Rough figures, taken from calculations and perturbed at random

We ran approximate HSE06 on one C atom in place of a host O atom as a nearest neighbour of the C-on-O substitution in monoclinic HfO2 (space group P21/c) (remark: a level of C_O–C_O may be missing) and found that its thermodynamic charge transition level (-1/-2) from the valence band is 4.32 eV.
When the Sr_Hf-Y_Hf pair in HfZrO4 (space group Pc) (an ordered alloy) is calculated with approximate HSE06, the 0/-1 level relative to the VBM is 0.98 eV.
We ran approximate HSE06 on the Si_B substitutional defect as a nearest neighbour of Si at a site normally held by B in bulk hexagonal BN and found that its ε(+1/0) referenced to the valence band edge is 2.19 eV.
We ran approximate HSE06 on a Ca atom occupying an Al site in alpha-Al2O3 (space group R-3c) and found that its (+1/0) level measured from the valence band maximum is 0.58 eV.
When a single Zr atom replacing Si and one Zr atom in place of a host Si atom on neighbouring sites in low quartz (SiO2) is calculated with approximate HSE06, the transition level above valence band (0/-1) is 7.07 eV.